Machine-learning estimates, not calculations

According to ML-estimated HSE06 hybrid DFT, the complex formed by a missing Al atom and an As-for-N substitution (VAl–AsN) in AlN (aluminum nitride) (remark: shallow levels aren't counted) has a (+4/+3) transition level below the conduction band of 5.27 eV.
At the ML-estimated HSE06 hybrid DFT level, the complex formed by an O-for-As substitution and a Ge-for-Ga substitution (OAs–GeGa) in GaAs (gallium arsenide) (remark: shallow levels aren't counted) shows a (+2/0) transition level below the conduction band of 1.02 eV.
According to ML-estimated HSE06 hybrid DFT, the complex formed by a N-for-O substitution and a Mo-for-Si substitution (NO–MoSi) in HfSiO4 (hafnium silicate) (space group I4_1/amd) (remark: shallow levels aren't counted) has a (+6/+3) transition level below the conduction band of 6.83 eV.
At the ML-predicted HSE06 hybrid DFT level, interstitial F next to interstitial Mn in 4H-SiC (space group P63mc) (remark: shallow levels aren't counted) shows a (+1/0) donor level below the conduction band of 1.57 eV.
According to ML-predicted HSE06 hybrid DFT, the complex formed by the Zn self-interstitial and an In-on-O antisite defect (Zn(i)–In(O)) in InGaZnO4 (IGZO) (space group P2/m) (ordered alloy phase) (remark: shallow levels aren't counted) has a (+2/+1) double donor level below the conduction band of 1.53 eV.